# Properties predicted by machine learning (not simulated directly)

Formula	Symmetry	System	Method	Ionisation energy [eV]
potassium cadmium chloride (K₂CdCl₄)	I4/mmm	(110) facet, from the bulk band edges	ML-r2SCAN+U+rVV10	7.45
BrO₂F	P2₁2₁2₁	(101) facet, from the bulk band edges	ML-HSE06	9.00
ZnBi₂B₄O₁₀	P1̄	(001) facet, from the bulk band edges	ML-r2SCAN	5.85
NaSr2TaO6	P21/c	(001) surface, from the bulk band edges	ML-r2SCAN	4.00